Surrogate-model predictions

Crystal  Functional  Remark  Interface separation energy [J/m2]
rhombohedral Ti5Al2C3(0001) deposited on orthorhombic CsS(011)  ML-estimated r²SCAN+rVV10  this method failed a lab check: work of separation  2.33
titanium disilicide (010) [Cmcm] deposited on cubic LaCd(100)  ML-estimated r²SCAN+rVV10  -  2.83